A fitted model's guesses for real and hypothetical materials (not calculations).

tetragonal SrPt₄Hg₄ (space group P4₂/nmc) was studied in ML-r2SCAN meta-GGA, where its ε_2^inter(1.25 eV) equals 24.7. tetragonal ScAg₂Cd₄ (space group P4/mmm) was studied in ML-r2SCAN meta-GGA, where its ε_2^inter(1.25 eV) equals 26.7. InAgGePd4Rh4 (space group C2/m) was studied in ML-r2SCAN meta-GGA, where its ε_2^inter(1.25 eV) equals 39.6. Within ML-r2SCAN meta-GGA, cubic HoB₁₂ (space group Fm-3m) is found to have an ε_2^inter(1.25 eV) of 2.46.